Machine-learning estimates, not calculations

ML-r²SCAN+rVV10 gives Im-3m Ta(111) on Fm-3m Cu(111) a W_sep of 3.58 J m⁻².

ML-r²SCAN+rVV10 gives the HgPo(100)/AlGaN₂(010) [wurtzite (10-10)] interface (remark: this method failed a lab check: work of separation) a W_sep of 1.01 J m⁻².

ML-r²SCAN+rVV10 predicts that the CoSi₂(110)/PdCu₃(110) interface has a W_sep of 3.54 J m⁻².

ML-r²SCAN+rVV10 gives the LaGa₂(101̄2)/In₄Te₃(010) interface (remark: this method failed a lab check: work of separation) a W_sep of 0.97 J m⁻².